# Output of a DFT surrogate for real and hypothetical materials

cubic AmAsS (P213), neutral vacancy on the S sublattice, in the sulfur-rich limit by ML-DFT (r2SCAN) => total magnetic moment change ΔM 1.31 μ_B
orthorhombic CrMoIr3 (Cmcm) by ML-DFT (r2SCAN) => λ × ρ0 13.1 ×10⁻¹⁶ Ω m²